Approximate values from a learned model.

Formula & Space group & Case & Method & E_mig [eV] \\
\hline
MgTi5Rh6 & Immm & Mg migration by the vacancy mechanism, path: the easiest & ML-r2SCAN on a learned potential's paths & 1.41 \\
ordered K0.5Na0.5Sn0.5Si1.5As3 & P-1, No. 2 & Na_{i} migration, ion charge: 2, path: the easiest & ML-r2SCAN on a learned potential's paths & 0.26 \\
Ba3P6O6N8 & P-3 & N migration by the vacancy mechanism, charge: -1, path: the easiest & ML-r2SCAN on a learned potential's paths & 1.58 \\
zinc silicon diphosphide (ZnSiP2) & I-42d, No. 122 & Zn_{i} migration, ion charge: 2, path: the easiest & ML-HSE06 on a learned potential's paths & 0.36 \\